Estimated by a model fitted to DFT

[ML-predicted HSE06] monoclinic HfO2, Al_Hf-Re_Hf pair: association energy for Al_Hf(-1) + Re_Hf(+1) → Al_Hf–Re_Hf(0) = 0.35 eV
[estimated HSE06] monoclinic Ga2O3, Mg atom occupying a Ga site beside C substituting for Ga: binding energy, neutral complex from neutral partners = 4.1 eV
[ML-HSE06] Si-I, 1NN complex of the C interstitial with the Ni_i defect: binding energy (positive if they attract) (C_i(+1) + Ni_i(0) → C_i–Ni_i(+1)) = 0.73 eV
[estimated HSE06] alpha-quartz SiO2 (P3221), single Be atom replacing Si with Ca at a site normally held by Si as its nearest neighbour: binding energy (positive if they attract) (Be_Si(-1) + Ca_Si(-1) → Be_Si–Ca_Si(-2)) = 1.33 eV
[estimated r2SCAN] SiC (P63mc), Zn_Si with a neighbouring V_Si carrying total charge -4, 4H: migration barrier = 3.41 eV
[surrogate HSE06] zinc-blende SiGe (F-43m), 1NN complex of a single Cd atom replacing Ge with a vacancy left by a missing Ge atom, an ordered alloy: binding energy, neutral complex from neutral partners = 1.51 eV
[ML-predicted HSE06] bixbyite Y2O3, Sc substituting for Y beside a Cl_O substitution: binding energy (positive if they attract) (Cl_O(+1) + Sc_Y(0) → Cl_O–Sc_Y(+1)) = 0.53 eV
[ML-predicted HSE06] cubic BN, C on the N sublattice next to a single Ag atom replacing B (remark: shallow levels aren't counted): +1/0 thermodynamic level (from VBM) = 0.88 eV
[ML-estimated HSE06] monoclinic ZrO2 (P21/c), nearest-neighbor pair of an extra, interstitial O atom and a Li interstitial: energy gain upon Li_i(+1) + O_i(0) → Li_i–O_i(+1) = 0.2 eV
[surrogate HSE06] ZnSe, P in interstitial configuration [+1], zinc-blende: long-range migration barrier = 0.85 eV
[ML-estimated HSE06] GaP (F-43m), Ni migration by the interstitial mechanism, zinc-blende, charge +1: energy barrier for diffusion (excluding formation) = 0.43 eV
[ML-HSE06] zinc-blende GaAs (F-43m), complex of niobium replacing a gallium atom and a lithium atom at an interstitial site: charge-conserving binding energy for Nb_Ga(0) + Li_i(+1) → Nb_Ga–Li_i(+1) = 0.19 eV
[ML-estimated r2SCAN] Si3N4 (P63/m), diffusing I interstitials with charge +1, β-phase: migration barrier = 0.21 eV
[ML-estimated HSE06] zinc-blende ZnTe, B on Zn's site next to Mg on Zn's site: complex binding energy with E_F at mid-gap = 0.16 eV
[ML-HSE06] corundum (Al2O3), Fe_Al-S_O complex (remark: shallow levels aren't counted): position of the -1/-2 level above the VBM = 7.41 eV
[ML-predicted HSE06] hexagonal GeO2, nearest-neighbour pair of the Sn-on-Ge substitution and substitutional Sb on the Ge site: association energy for Sb_Ge(0) + Sn_Ge(0) → Sb_Ge–Sn_Ge(0) = 0.06 eV
[ML-predicted HSE06] zinc-blende InP, P substituting for In in the first coordination shell of substitutional Cu on the In site (remark: shallow levels aren't counted): ε(+1/0) − E_V = 0.13 eV
[ML-HSE06] rhombohedral LaAlO3, Re on La's site next to Sr on La's site: association energy for Re_La(+1) + Sr_La(-1) → Re_La–Sr_La(0) = 0.21 eV
[estimated HSE06] wurtzite GaN, Te on N's site next to interstitial F (remark: shallow levels aren't counted): E(+2/+1) − E_VBM = 0.58 eV
[ML-predicted HSE06] 2H-MoS2 (P63/mmc), V_Mo-Cl_i complex: binding energy with the Fermi level at the conduction band's bottom = 2.07 eV
[ML-HSE06] rutile TiO2, nearest-neighbor pair of an extra, interstitial Ti atom and an extra, interstitial Cr atom (remark: shallow levels aren't counted): +2/+1 level, VBM-referenced = 3.16 eV
[estimated HSE06] InGaZnO4 (P2/m), complex of Mn at a Ga site and Na replacing an In atom, an ordered alloy (remark: shallow levels aren't counted): transition level above valence band (+1/0) = 0.36 eV
[surrogate HSE06] zinc-blende ZnS (F-43m), Ga on S's site next to Si on Zn's site: binding energy (positive if they attract) (Ga_S(0) + Si_Zn(+2) → Ga_S–Si_Zn(+2)) = 0.76 eV
[ML-HSE06] CuAu-type InGaAs2, complex of an aluminum atom occupying an indium site and an extra, interstitial nickel atom, an ordered alloy: complex binding energy, Al_In(0) + Ni_i(+2) → Al_In–Ni_i(+2) = -0.01 eV
[estimated HSE06] HfSiO4 (I41/amd), Cl on the O site paired with Zn substituting for Si: defect-pair binding energy for Cl_O(+1) + Zn_Si(0) → Cl_O–Zn_Si(+1) = 1.51 eV
[ML-predicted HSE06] fluorite CaF2, complex of tin substituting for calcium and a tungsten atom occupying a calcium site (remark: shallow levels aren't counted): transition level above valence band (-2/-3) = 8.82 eV
[ML-HSE06] wurtzite AlN (P63mc), interstitial chromium beside an extra, interstitial carbon atom: complex binding energy, C_i(-1) + Cr_i(+1) → C_i–Cr_i(0) = 2.7 eV
[estimated HSE06] bixbyite In2O3 (Ia-3), O monovacancy next to one Sr atom in place of a host In atom: neutral complex dissociation energy = 3.01 eV
[estimated HSE06] alpha-BeO, B_Be-B_Be complex (remark: shallow levels aren't counted): position of the -3/-4 level above the VBM = 8.9 eV
[surrogate HSE06] alpha-SnO (P4/nmm), nearest-neighbour pair of the Re-on-Sn substitution and Te at a site normally held by O (remark: shallow levels aren't counted): transition level above valence band (+3/+2) = 0.2 eV
[estimated HSE06] ZrSiO4 (I41/amd), Lu_Si substitutional defect and Sr on the Zr sublattice side by side (remark: shallow levels aren't counted): ε(-1/-2) referenced to the valence band edge = 1.6 eV
[estimated HSE06] C (Fd-3m), Pt on the C site beside O at a C site (remark: shallow levels aren't counted): position of the +1/0 level above the VBM = 1.44 eV